Estimates, from a fitted model

For each compound: ML-estimated enthalpy of formation [eV/atom]; ML-estimated atomic volume [Å³]; ML-estimated highest phonon frequency [cm^-1]
ScAsO$_4$ (scandium arsenate) (No. 141) | -2.58 11.44 920
AsB$_3$ (No. 74) | -0.13 11.09 1000
BeSeO4 | -1.54 12.44 980
Ce$_2$GaN$_3$ | -1.47 14.62 620
BeAl$_2$S$_4$ | -1.34 16.74 560
RuO3 | -0.81 11.71 810
WBi$_8$O$_{15}$ | -1.42 15.58 770
C$_5$P$_6$ | 0.39 16.89 1400
VFe$_5$ | -0.04 12.03 310
Zr$_3$Si$_4$ | -0.87 17.13 430
Hg2C6 (P21/c) | 0.51 15.80 2100
YFeSe$_3$ | -1.23 22.1 250
O$_2$F (dioxygen monofluoride) | -0.03 13.95 1500
Dy$_5$Sb$_3$ | -1.11 27.2 180
K2Pt3O4 | -0.94 16.63 630
Ba$_6$Ni$_7$F$_{26}$ | -3.13 14.12 510
FeAg$_2$GeS$_4$ | -0.42 21.2 380
BiS0.3Se0.7I | -0.37 31.4 250
Eu$_2$Re | 0.03 30.6 150
FeH (iron monohydride) | -0.01 6.89 1000
K$_3$WN$_3$ | -0.54 20.1 970
Ce$_{0.7}$La$_{0.3}$O$_{1.915}$ | -3.80 14.05 530
YErO$_3$ | -3.93 14.28 630
N6S4O2 | 0.25 15.75 1600
K$_{0.0942}$Li$_{1.7898}$Ni$_{0.0384}$O | -1.95 9.20 660
Co$_2$TiB (No. 225) | -0.58 10.35 520
LuO | -3.09 13.05 380
Yb$_{11}$As | -0.29 36.8 140
RbTeBr$_3$ (No. 33) | -1.07 36.6 200
CsCO | -1.12 22.1 1900
KSb$_3$ | -0.23 35.9 190
FeHS$_2$ | -0.41 17.12 1400